Crystal	Space group	Case	Functional	Result
Sn2Bi9Sb3Se24	C2/m	temperature: 300 K	ML-r2SCAN+rVV10	isotopically pure lattice thermal conductivity 0.79 W/(m K)
MnSiF6	P-1	at 300 K	ML-r2SCAN+U	isotopically pure lattice thermal conductivity 2.89 W/(m K)
BaMg(CO3)2	Pmc21	-	ML-r2SCAN meta-GGA	mean lattice thermal conductivity with one isotope of each element at 300 K by the Boltzmann equation in r2SCAN 1.63 W/(m K)
Nd3AsSe3	P2_13	temperature: 300 K	ML-r2SCAN meta-GGA	isotopically pure lattice thermal conductivity 1.29 W/(m K)
CaCu3Si4O12	C2/c	at 300 K	ML-r2SCAN meta-GGA	isotopically pure lattice thermal conductivity 3.5 W/(m K)
Gd8Al7MoO24	P-1	temperature: 300 K	ML-r2SCAN meta-GGA	isotopically pure lattice thermal conductivity 7.0 W/(m K)
Sr4PtO6	P2/m	temperature: 300 K	ML-r2SCAN meta-GGA	isotopically pure lattice thermal conductivity 3.7 W/(m K)
copper molybdate (CuMoO4)	C2/c	temperature: 300 K	ML-r2SCAN+U	isotopically pure lattice thermal conductivity 4.9 W/(m K)
CsRb2As	Fm-3m	-	ML-r2SCAN meta-GGA	mean lattice thermal conductivity with one isotope of each element at 300 K by the Boltzmann equation in r2SCAN 0.51 W/(m K)
lanthanum oxysulfide (La2O2S)	P-3m1	-	ML-r2SCAN meta-GGA	mean lattice thermal conductivity with one isotope of each element at 300 K by the Boltzmann equation in r2SCAN 10.6 W/(m K)
Ca4Ta2O9	P-3c1	at 300 K	ML-r2SCAN meta-GGA	isotopically pure lattice thermal conductivity 4.9 W/(m K)
rocksalt sodium hydride	-	temperature: 300 K	ML-r2SCAN meta-GGA	isotopically pure lattice thermal conductivity 15.4 W/(m K)
gadolinium aluminum garnet (Gd3Al5O12)	-	temperature: 300 K	ML-r2SCAN meta-GGA	isotopically pure lattice thermal conductivity 8.8 W/(m K)
Ni3Sn2GeH3O9	Cmc2_1	temperature: 300 K	ML-r2SCAN+U	isotopically pure lattice thermal conductivity 4.6 W/(m K)
CsAgZrS3	Cmcm	temperature: 300	ML-r2SCAN+rVV10	mean lattice thermal conductivity with one isotope of each element at 300 K by the Boltzmann equation in r2SCAN 1.82 W/(m K)
BiVO5	R-3	-	ML-r2SCAN meta-GGA	mean lattice thermal conductivity with one isotope of each element at 300 K by the Boltzmann equation in r2SCAN 3.6 W/(m K)
TlCrP2O7	P2_1/c	temperature: 300 K	ML-r2SCAN+U	isotopically pure lattice thermal conductivity 1.42 W/(m K)
spinel Gd2MgSe4	-	-	ML-r2SCAN meta-GGA	mean lattice thermal conductivity with one isotope of each element at 300 K by the Boltzmann equation in r2SCAN 4.5 W/(m K)
K2BaTb2SnTe6	Cm	at 300 K	ML-r2SCAN+rVV10	isotopically pure lattice thermal conductivity 1.05 W/(m K)
Ba4Pt3O9	P1	temperature: 300 K	ML-r2SCAN meta-GGA	isotopically pure lattice thermal conductivity 1.65 W/(m K)
AlGaH5C5N11	I-4c2	temperature: 300	ML-r2SCAN+rVV10	mean lattice thermal conductivity with one isotope of each element at 300 K by the Boltzmann equation in r2SCAN 1.95 W/(m K)
SrGd2PtO5	P4/mbm	temperature: 300 K	ML-r2SCAN meta-GGA	isotopically pure lattice thermal conductivity 2.50 W/(m K)
CuSi2PSe2	P2_12_12	-	ML-r2SCAN+rVV10	mean lattice thermal conductivity with one isotope of each element at 300 K by the Boltzmann equation in r2SCAN 7.3 W/(m K)
gadolinium titanium niobate (GdTiNbO6)	Pna2_1	temperature: 300 K	ML-r2SCAN meta-GGA	isotopically pure lattice thermal conductivity 4.2 W/(m K)